ML-r²SCAN gives RuPtMg2Ca (space group I4mm) an elastic stiffness C33 of 123 GPa.

ML-r²SCAN+rVV10 predicts that ordered Ba1.5Ca1.5TlAtSe4 (space group Pm) has an elastic stiffness C33 of 56 GPa.

ML-r²SCAN predicts that Ta12Hf2ErAc (space group Cmcm) has an elastic stiffness C33 of 191 GPa.

ML-r²SCAN gives Pa3Ca2Sr4K9O18 (space group R3) an elastic stiffness C33 of 120 GPa.

ML-r²SCAN predicts that Mn2AgSiSe4 (space group I-42m) has an elastic stiffness C33 of 67 GPa.

ML-r²SCAN predicts that Zr9Sc4Si13Ni3Ir21 (space group P4/mbm) has an elastic stiffness C33 of 371 GPa.

ML-r²SCAN gives SnFeCu (space group Cmcm) an elastic stiffness C33 of 191 GPa.

ML-r²SCAN predicts that TlMgGd (space group P-62m) has an elastic stiffness C33 of 96 GPa.

ML-r²SCAN predicts that Sc3C (space group R-3m) has an elastic stiffness C33 of 144 GPa.

ML-r²SCAN predicts that GaLaGe2O7 (space group P21/c) has an elastic stiffness C33 of 211 GPa.

ML-r²SCAN gives Ru3SnGaAl3Ca2 (space group P4mm) an elastic stiffness C33 of 110 GPa.

ML-r²SCAN gives In9LaCa2 (space group P4/mmm) an elastic stiffness C33 of 77 GPa.

ML-r²SCAN gives Ni10VGe5 (space group I4/mmm) an elastic stiffness C33 of 273 GPa.

ML-r²SCAN predicts that SnAl12Hf3 (space group P4/mmm) has an elastic stiffness C33 of 158 GPa.

ML-r²SCAN+U predicts that ZnCoGeP3O12 (space group P4mm) has an elastic stiffness C33 of 221 GPa.

ML-r²SCAN predicts that Ba3PtIrPdSn3 (space group P-6) has an elastic stiffness C33 of 85 GPa.

ML-r²SCAN predicts that ThSi3Ni8Mo4 (space group Cmcm) has an elastic stiffness C33 of 360 GPa.

ML-r²SCAN gives GaPd3Y4 (space group Pmm2) an elastic stiffness C33 of 118 GPa.

ML-r²SCAN gives ZrMgP2 (space group R-3m) an elastic stiffness C33 of 159 GPa.

ML-r²SCAN gives Nb4Zr4Ge3 (space group I4/mmm) an elastic stiffness C33 of 258 GPa.

ML-r²SCAN gives PdAl6Mn (space group C2/m) an elastic stiffness C33 of 183 GPa.

ML-r²SCAN gives BaNaCd9In5Ni (space group P4) an elastic stiffness C33 of 70 GPa.

ML-r²SCAN predicts that Hf2Co2Ir2GaAl (space group P-4m2) has an elastic stiffness C33 of 280 GPa.

ML-r²SCAN+rVV10 predicts that C15H13KP2IS2 (space group P-1) has an elastic stiffness C33 of 21 GPa.

ML-r²SCAN gives Mg6GaCo6Ge2Pt3 (space group P-3m1) an elastic stiffness C33 of 228 GPa.

ML-r²SCAN gives GaInZn3BaO7 (space group P63mc) an elastic stiffness C33 of 203 GPa.

ML-r²SCAN predicts that Rh2RuIrCuY (space group I4/mmm) has an elastic stiffness C33 of 298 GPa.

ML-r²SCAN gives Li6SeSF2 (space group P1) an elastic stiffness C33 of 76 GPa.

ML-r²SCAN predicts that CrGaO3 (space group C2/c) has an elastic stiffness C33 of 335 GPa.

ML-r²SCAN gives Ca6SrHo (space group P-6m2) an elastic stiffness C33 of 40 GPa.

ML-r²SCAN predicts that Mg8CuAg2 (space group C2/m) has an elastic stiffness C33 of 83 GPa.

ML-r²SCAN predicts that Pd2NbMg (space group P4/mmm) has an elastic stiffness C33 of 188 GPa.